Surrogate-model predictions

[surrogate r2SCAN+rVV10] Cu(100) covered by Pt2Si(101): interfacial work of separation = 3 J m⁻²
[surrogate r2SCAN+rVV10] Fm-3m Li2S(110) on P-4m2 Ga2AsP(100) [zincblende (110)]: interfacial work of separation = 1.3 J m⁻²
[surrogate r2SCAN+rVV10] ScNi2(100) covered by TiC(100): interfacial work of separation = 3.1 J m⁻²
[surrogate r2SCAN+rVV10] HoHg(100) covered by LaMg3(100): interfacial work of separation = 2.4 J m⁻²
[surrogate r2SCAN+rVV10] MgB4(100) covered by Ni(111) (remark: this method failed a lab check: work of separation): interfacial work of separation = 2.6 J m⁻²
[surrogate r2SCAN+rVV10] Fm-3m HgPo(100) on Fm-3m Li3Sb(100) (remark: this method failed a lab check: work of separation): interfacial work of separation = 1.3 J m⁻²
[surrogate r2SCAN+rVV10] Na2PtO2(001) covered by TaAs(101) (remark: this method failed a lab check: work of separation): interfacial work of separation = 0.7 J m⁻²
[surrogate r2SCAN+rVV10] LaSeF(10-10) covered by LaCuOSe(100): interfacial work of separation = 0.6 J m⁻²